Machine-learning estimates for possibly hypothetical materials (not simulated directly).

Calculations on AlSiNi₈Rh (Pmmn) with ML-r2SCAN meta-GGA yield a predicted bandgap energy of 0.0 eV.